Estimates, from a fitted model

Columns: ML-estimated bandgap [electron volts]; ML-estimated volume modulus [GPa]; ML-estimated Young's modulus [GPa]
Ba<sub>3</sub>Sb<sub>1.99</sub>Te<sub>0.01</sub>: 0.84, 29.5, 38.3
AlAgTe<sub>4</sub>Cd<sub>2</sub>: 1.63, 41.6, 42.1
Ge<sub>3</sub>P<sub>2</sub>: 0.94, 48.4, 93
SmAgSe<sub>2</sub>: 1.62, 56, 62
monoclinic Li<sub>2</sub>Rb<sub>2</sub>S<sub>4</sub>Sn (C2/c, No. 15): 3.15, 22.0, 29.7
Ag<sub>2</sub>SiS<sub>3</sub>: 2.77, 54, 43.1
hexagonal Cr<sub>0.98</sub>Co<sub>0.02</sub>S (P6<sub>3</sub>mc, No. 186): 1.28, 80, 79
ICl<sub>0.7</sub>Br<sub>0.3</sub>: 1.71, 8.6, 13.1
Cu1.97Zn0.98Ge0.09Si0.93Se3.2O0.8: 2.11, 73, 74
Ge<sub>0.11</sub>Sn<sub>0.89</sub>O<sub>2</sub>: 3.84, 214, 261
orthorhombic PtAs<sub>2</sub>O<sub>6</sub> (Pmna, No. 53): 2.43, 168, 216
Pm2Te3: 0.92, 57, 70
Na<sub>4.7</sub>Ga<sub>0.3</sub>RuO<sub>6</sub>: 1.18, 61, 83
Rb<sub>2</sub>Co<sub>3</sub>(Ga<sub>4</sub>O<sub>7</sub>)<sub>4</sub>: 3.26, 152, 157
LiGa(GeTe<sub>3</sub>)<sub>2</sub>: 0.81, 24.9, 30.4
cubic La<sub>1.62</sub>Y<sub>0.38</sub>Zr<sub>2</sub>O<sub>7</sub> (Fd-3m, No. 227): 5.00, 165, 219
Na2Cd3Se4O12: 4.75, 43.3, 54
In<sub>0.9</sub>Ga<sub>0.1</sub>As<sub>0.91</sub>P<sub>0.09</sub>: 0.58, 61, 74
Si<sub>0.2</sub>Ti<sub>0.8</sub>O<sub>2</sub>: 3.25, 183, 196
Bi<sub>2</sub>Zr<sub>2</sub>O<sub>5</sub>Se<sub>2</sub>: 1.36, 101, 111
Rb<sub>2</sub>Sn<sub>2</sub>IBr<sub>5</sub>: 1.95, 14.8, 19.3
GdRbTe<sub>3</sub>Cd: 2.03, 21.0, 30.0
Sn<sub>0.99</sub>Ga<sub>0.01</sub>O: 1.12, 34.6, 66
NaSr<sub>0.95</sub>Eu<sub>0.05</sub>P: 1.53, 40.6, 61
LaSmO<sub>3</sub>: 5.15, 136, 160
Mn1.75Co0.25TeSe: 1.50, 40.4, 45.6
K<sub>2</sub>CoGe<sub>3</sub>Se<sub>8</sub>: 1.84, 21.9, 28.7
O3Ta2Se2: 1.30, 71, 96
orthorhombic Sb<sub>2</sub>Se<sub>2.13</sub>S<sub>0.87</sub> (Pnma, No. 62): 1.26, 29.1, 35.8
CuNaNbSe<sub>3</sub>: 1.04, 43.2, 55
CuO<sub>8</sub>V<sub>2</sub>Y: 2.05, 107, 111
Cs<sub>2</sub>CdO<sub>2</sub>: 3.06, 34.0, 35.0